Surrogate-model predictions

* hafnium(IV) oxide [Pca2_1], vacancy-assisted diffusion of substitutional Se on O sites, polar orthorhombic, net charge 0: ML-DFT-r2SCAN migration barrier 2.96 eV